Machine-learning estimates, not calculations

Task: estimate the ML-predicted HSE06 result for interstitial Fe next to interstitial Mn in 3C-SiC (remark: shallow levels aren't counted).
Answer: transition level above valence band (+3/+2) 0.49 eV

Task: estimate the ML-predicted HSE06 result for Br substituting for O adjacent to substitutional Ca on the Hf site in monoclinic HfO2 (remark: shallow levels aren't counted).
Answer: -2/-3 thermodynamic level (from VBM) 5.58 eV

Q: What does ML-predicted HSE06 give for In at a Zr site paired with Te on the O site in monoclinic ZrO2 (remark: shallow levels aren't counted)?
A: The +3/+1 level, VBM-referenced is 1.42 eV.

Q: What does estimated HSE06 give for the Ag_Si substitutional defect adjacent to one N atom in place of a host Si atom in silicon (remark: shallow levels aren't counted)?
A: The 0/-1 level, VBM-referenced is 0.68 eV.

Task: estimate the estimated HSE06 result for In on Ga's site next to interstitial N in β-Ga2O3 [C2/m] (remark: shallow levels aren't counted).
Answer: transition level for +2/+1 relative to the VBM 1.17 eV

Q: What does estimated HSE06 give for a V_Si vacancy paired with a C_i interstitial in α-quartz SiO2 (remark: shallow levels aren't counted)?
A: The transition level above valence band (0/-1) is 4.51 eV.

Task: estimate the ML-HSE06 result for Si occupying one Y site and the Na interstitial side by side in bixbyite Y2O3 (remark: shallow levels aren't counted).
Answer: transition level above valence band (+3/+2) 0.43 eV

Q: What does estimated HSE06 give for the nearest-neighbour configuration of Sr occupying one Si site and the Na-on-Si substitution in β-Si3N4 (remark: shallow levels aren't counted)?
A: The transition level for -2/-3 relative to the VBM is 2.72 eV.